These calculated values have been blurred a little, so none is exact

- monoclinic HfO2 (P21/c), C on O's site next to La on Hf's site: approximate HSE06 binding energy (positive if they attract) (C_O(+4) + La_Hf(-1) → C_O–La_Hf(+3)) 1.72 eV
- α-Al$_{2}$O$_{3}$, Si incorporated on the Al sublattice adjacent to C incorporated on the Al sublattice: approximate HSE06 transition level above valence band (0/-1) 5.34 eV